Estimated by a model fitted to DFT

crystal; theory; remark; work of separation [J/m²]
tetragonal Nb3B2(100) with a hexagonal Cd(0001) overlayer; ML-predicted r2SCAN+rVV10; -; 2.31
palmierite-type Ba3V2O8(0001) with a hexagonal Ti5Si3(10-10) overlayer; ML-predicted r2SCAN+rVV10; this method failed a lab check: work of separation; 0.91
P63/mmc Co(0001) on R-3 MgPSe3(0001); ML-predicted r2SCAN+rVV10; this method failed a lab check: work of separation; 1.39
orthorhombic Ba2ZnBi2(011) with a C49 ZrSi2(021) overlayer; ML-predicted r2SCAN+rVV10; this method failed a lab check: work of separation; 1.28